Estimates for ideal, clean interfaces

formula, theory, remark, work of separation W_sep [J m-2]
P-3m1 Ag2F(10-10) on I-42d CuBS2(110), surrogate r2SCAN+rVV10, this method failed a lab check: work of separation, 0.78
P63/mmc Ru(0001) on P-3m1 Ho2O2Se(0001), surrogate r2SCAN+rVV10, this method failed a lab check: work of separation, 1.65